ML-r2SCAN+U shifted to the HSE06 gap predicts that NaCrO2 (R-3m) has a refractive index at 589 nm (across c) of 2.0.

ML-r2SCAN+rVV10 shifted to the HSE06 gap gives Na2RaSnSe4 (I-42m) a refractive index at 589 nm (across c) of 2.4.

ML-r2SCAN shifted to the HSE06 gap gives MgAl12O19 (P6_3mc, hexagonal) a refractive index at 589 nm (across c) of 1.7.

ML-r2SCAN+U shifted to the HSE06 gap predicts that Ra2InNpO6 (I4/mmm) has a refractive index at 589 nm (across c) of 2.1.

ML-r2SCAN shifted to the HSE06 gap gives CaRuTaO6 (P312, trigonal) a refractive index at 589 nm (across c) of 2.5.

ML-r2SCAN+rVV10 shifted to the HSE06 gap predicts that GaSiAsN (P3m1, trigonal) has a refractive index at 589 nm (across c) of 3.1.

ML-r2SCAN shifted to the HSE06 gap predicts that Tl2Al2As2O7 (P-3m1, trigonal) has a refractive index at 589 nm (across c) of 1.9.

ML-r2SCAN+rVV10 shifted to the HSE06 gap gives Sr4As2ICl (R-3m, rhombohedral) a refractive index at 589 nm (across c) of 2.7.

ML-r2SCAN+rVV10 shifted to the HSE06 gap predicts that SrSnSe2 (R-3m, rhombohedral) has a refractive index at 589 nm (across c) of 3.5.

ML-r2SCAN shifted to the HSE06 gap predicts that CaSiSeO6 (P312, trigonal) has a refractive index at 589 nm (across c) of 1.8.

ML-r2SCAN+rVV10 shifted to the HSE06 gap gives Ca4As2ICl (R-3m, rhombohedral) a refractive index at 589 nm (across c) of 2.7.

ML-r2SCAN+rVV10 shifted to the HSE06 gap gives RbLi2InF6 (R-3, rhombohedral) a refractive index at 589 nm (across c) of 1.4.

ML-r2SCAN+rVV10 shifted to the HSE06 gap gives K2AgSbS4 (I-42m, tetragonal) a refractive index at 589 nm (across c) of 2.4.

ML-r2SCAN shifted to the HSE06 gap predicts that K2CaB4N4H20 (I4_1/a, tetragonal) has a refractive index at 589 nm (across c) of 1.6.

ML-r2SCAN shifted to the HSE06 gap gives Cs2Pa(PO4)2 (P-3) a refractive index at 589 nm (across c) of 1.6.

ML-r2SCAN shifted to the HSE06 gap gives Mg3CoH7 (P63/mmc) a refractive index at 589 nm (across c) of 2.2.